Rough figures, taken from calculations and perturbed at random

When the nearest-neighbour configuration of an extra H atom between lattice sites and Sr at a site normally held by Hf in monoclinic HfO2 is calculated with approximate HSE06, the depth of the -1/-3 level below the CBM is 1.18 eV.